Surrogate-model predictions for known or invented materials (not simulated directly)

1. film of TmMg(111) on Ta5B6(111): ML-r2SCAN+rVV10 (remark: this method failed a lab check) work of separation 3.52 J m-2
2. film of HfS2(0001) on RuP2(101), lattice match 2: ML-r2SCAN+rVV10 (remark: this method failed a lab check) work of separation 0.67 J m-2
3. film of LaSeF(10-12) on Ta2Se3(10-1): ML-r2SCAN+rVV10 (remark: this method failed a lab check) work of separation 0.63 J m-2
4. film of Ca3VN3(010) on FePt(101): ML-r2SCAN+rVV10 (remark: this method failed a lab check) work of separation 1.86 J m-2
5. film of monoclinic Al2O3(100) on Ca2SnO4(101): ML-r2SCAN+rVV10 (remark: this method failed a lab check) work of separation 1.05 J m-2
6. film of NbB2(0001) on Si(111): ML-r2SCAN+rVV10 (remark: this method failed a lab check) work of separation 4.09 J m-2
7. I41/amd Sn(110) on R-3m KTbS2(10-14): ML-r2SCAN+rVV10 (remark: this method failed a lab check) work of separation 0.47 J m-2
8. P63/mmc BN(0001) on R-3m CuAlO2(01-12): ML-r2SCAN+rVV10 (remark: this method failed a lab check) work of separation 0.44 J m-2